Output of a DFT surrogate for possibly hypothetical materials:

formula & space group & system & method & remark & result \\
\hline
K₀.₅Na₀.₅NbO₃–LaAl₀.₇₅Sc₀.₂₅O₃ heterointerface on LaScO₃(001) & - & - & an ML model of a dielectric-dependent hybrid + SOC & this method failed a lab check & valence band discontinuity ΔE_v (positive if higher in the first layer) 0.21 eV \\
orthorhombic Sr₅Ag₂In & #55 & - & ML-r²SCAN & - & E_form -0.27 eV/atom \\
amorphous Fe77Hf18Mo5 & - & - & ML-r²SCAN & a learned potential made the glass & ΔE_f 0.08 eV/atom \\
triclinic Ca₃MgCdO₅ & #1 & - & ML-HSE06 & - & predicted VBM–CBM gap 4.34 eV \\
non-crystalline Sc₂₀.₆Te₁₈.₃O₄₈.₃N₁₂.₈ & - & - & ML-r²SCAN & a learned potential made the glass & predicted band gap (tail states included) 2.32 eV \\
monoclinic Np₂UIn₆O₁₆ & #8 & v(U)⁰, uranium chemical potential at its upper limit & ML-r2SCAN+U & - & energy of formation 12.99 eV \\
film of cubic HfN(100) on cubic LaCd(111) & - & - & ML-r2SCAN+rVV10 & this method failed a lab check & work of separation W_sep 1.87 J m-2 \\
orthorhombic MgHf₂O₅ & #63 & Pr(Mg), optimal growth conditions for forming the defect & ML-r2SCAN with HSE06 band edges & further charges may be stable & ΔH_f (E_F = E_VBM + E_g/2) -0.14 eV \\
orthorhombic ordered In₀.₅Al₀.₅F₂ & #62 & - & ML-r²SCAN & - & predicted VBM–CBM gap 3.07 eV \\
Hf3Rh5 on AlN(10-10) & - & - & ML-r²SCAN & - & interfacial energy γ 2.14 J m-2 \\
(101)-oriented orthorhombic TiMnNb₃SbTe₁₀ surface & #38 & - & ML-r2SCAN+rVV10 & - & WF 4.80 eV \\
cubic ScS(100) on tetragonal AgLaOS(102) & - & - & ML-r2SCAN+rVV10 with HSE06 band edges & this method failed a lab check & electron barrier height 0.07 eV \\
tetragonal BaS₃(100) grown on rhombohedral Sb₂Te₃(0001) & - & - & ML-r2SCAN+rVV10 with HSE06 band edges & - & valence band discontinuity ΔE_v (positive if higher in the film) -1.08 eV \\
amorphous Tb0.9Ta0.1O1.6 on 4H-SiC & - & - & ML-r2SCAN with hybrid band edges & a learned potential made the glass; this method failed a lab check; 4f levels left out & conduction-band offset ΔE_c (insulator relative to the semiconductor) -0.03 eV \\
Ti6CN5 & C2/m & - & ML-HSE06 & - & predicted VBM–CBM gap 0.00 eV \\
(111)-oriented cubic Ni₁₆As₇ surface & #217 & - & ML-RPBE & - & RPBE adsorption energy of CO -1.59 eV \\
cubic LiCl(100) grown on orthorhombic InOF(100) & - & - & ML-r2SCAN+rVV10 with HSE06 band edges & - & valence band discontinuity ΔE_v (positive if higher in the film) 0.83 eV \\
monoclinic calcium pyrovanadate & #12 & - & ML-r2SCAN+U & without LO-TO splitting & highest optical phonon frequency at Γ 952 cm-1 \\
Ag(001) bonded to AlN(112̄0) & - & - & ML-r2SCAN+rVV10 with HSE06 band edges & - & electron barrier height 2.97 eV \\
AuZn4Te4 & Pbam & - & ML-rev-vdW-DF2 & - & E_form -0.22 eV/atom \\
(101)-oriented tetragonal Mn₃Al₉Si₁₂Pd₈ surface & #111 & - & ML-r²SCAN & - & WF 4.59 eV \\
Re(0001) bonded to PbF₂(111) & - & - & ML-r2SCAN+rVV10 with HSE06 band edges & - & electron barrier height 2.32 eV \\
tetragonal LaMoRuIn₂ & #119 & - & ML-r²SCAN & - & E_form -0.09 eV/atom \\
cubic BaZr₄(PO₄)₆ & #199 & - & ML-r²SCAN & - & hole effective mass 19.4 mₑ \\